Formula	Symmetry	Functional	Estimated electronic band gap [eV]
orthorhombic CsLi2TlTiO4	Ima2	ML-r2SCAN+rVV10	3.66